Estimated by a model fitted to DFT

According to ML-HSE06, a single Si atom replacing Ga adjacent to an extra Cu atom between lattice sites in wurtzite GaN has a binding energy of the neutral pair of 0.93 eV.

According to ML-estimated HSE06, Nb on Al's site next to Y on Al's site in α-Al2O3 (remark: shallow levels aren't counted) has a thermodynamic charge transition level (-1/-2) from the valence band of 7.52 eV.

According to surrogate HSE06, a complex of the Si_In substitutional defect and F at an interstitial site at nearest-neighbour separation in CuAu-I ordered InGaAs2 (space group P-4m2) (an ordered alloy) has an energy lowering upon pairing, Si_In(+1) + F_i(-1) → Si_In–F_i(0) of 0.46 eV.

At the estimated HSE06 level, the nearest-neighbour configuration of the Mn_i defect and Ge on the C sublattice in diamond (C) (remark: shallow levels aren't counted) shows a 0/-1 charge-state transition energy above the VBM of 4.86 eV.

According to ML-predicted HSE06, the Cl_i defect next to the Ni interstitial in diamond cubic Si (space group Fd-3m) has a neutral binding energy of 0.32 eV.

At the surrogate HSE06 level, a single F atom replacing O and one Mo atom in place of a host Hf atom on neighbouring sites in HfO2 (space group Pca21) shows a binding energy (attraction positive) for F_O(-1) + Mo_Hf(-3) → F_O–Mo_Hf(-4) of 1.03 eV.

According to ML-predicted HSE06, interstitial Nb carrying total charge -1 in BAs (space group F-43m) (zinc-blende) has a long-range migration barrier of 2.7 eV.

At the ML-HSE06 level, the nearest-neighbour pair of the Si-on-In substitution and one Y atom in place of a host In atom in zinc-blende InP shows a charge-conserving binding energy for Si_In(+1) + Y_In(0) → Si_In–Y_In(+1) of 0.07 eV.

At the ML-r2SCAN level, vacancy-mediated lithium diffusion in GaSb (space group F-43m) (zinc-blende, on Ga's site, paired with a vacancy of Ga, charge +1) shows a hopping barrier for long-range diffusion of 1.31 eV.

According to surrogate HSE06, In replacing a Ge atom next to substitutional S on the O sublattice in alpha-quartz GeO2 (space group P3121) (remark: shallow levels aren't counted) has a transition level above valence band (+3/+1) of 1.38 eV.

At the estimated r2SCAN level, Si-site C with an adjacent Si vacancy in CoSi2 (fluorite-type) shows an energy barrier for diffusion (excluding formation) of 1.86 eV.

At the ML-estimated HSE06 level, H on interstitial sites, q = -1 in TiO2 (space group I41/amd) (anatase) shows a hopping barrier for long-range diffusion of 0.71 eV.

At the ML-HSE06 level, Mg at a site normally held by Si immediately neighbouring B occupying one Si site in 4H-SiC (space group P63mc) shows a neutral-state association energy of 0.89 eV.

At the ML-predicted r2SCAN level, Ga on interstitial sites, q = +1 in ZnTe (zinc-blende) shows a rate-limiting migration barrier of 0.97 eV.

According to ML-estimated HSE06, the Ag_Zr-Na_Zr pair in HfZrO4 (space group Pc) (an ordered alloy) has an energy lowering upon pairing, Ag_Zr(-2) + Na_Zr(-1) → Ag_Zr–Na_Zr(-3) of 0.69 eV.

According to ML-estimated HSE06, a S atom occupying an O site beside La substituting for Ga in β-Ga2O3 (space group C2/m) has a binding energy of the neutral pair of -0.24 eV.

According to ML-predicted HSE06, interstitial Sb in the +5 charge state in LaAlO3 (space group R-3c) (rhombohedral) has a rate-limiting migration barrier of 2.95 eV.

According to ML-HSE06, a complex of F in place of one N atom and Ga at a Si site in Si2N2O (space group Cmc21) has a binding energy (positive if they attract) (F_N(+2) + Ga_Si(-1) → F_N–Ga_Si(+1)) of 2.44 eV.

At the ML-predicted HSE06 level, scandium replacing a zinc atom beside an Al_Zn substitution in zinc-blende ZnS shows a neutral complex dissociation energy of 0.77 eV.

According to estimated HSE06, substitutional In on the Zr site and Cl substituting for O side by side in monoclinic ZrO2 (space group P21/c) has a complex binding energy for total charge -2 of 0.9 eV.

According to ML-HSE06, the Ga-on-O substitution in the first coordination shell of a single F interstitial in hexagonal La2O3 (space group P-3m1) has an energy lowering upon pairing, Ga_O(-3) + F_i(-1) → Ga_O–F_i(-4) of 0.19 eV.

According to estimated HSE06, the nearest-neighbour pair of a single Be atom replacing Si and one F atom in place of a host O atom in α-quartz SiO2 has a binding energy with pair and constituents neutral of 6.35 eV.

According to surrogate HSE06, Br on Te's site next to Y on Cd's site in zinc-blende CdTe has a binding energy (attraction positive) for Br_Te(+1) + Y_Cd(+1) + 2 e⁻ → Br_Te–Y_Cd(0) of 0.11 eV.

According to ML-HSE06, the 1NN complex of substitutional Ba on the In site with Hf substituting for In in bixbyite In2O3 (space group Ia-3) (remark: shallow levels aren't counted) has a E(+1/0) − E_VBM of 0.51 eV.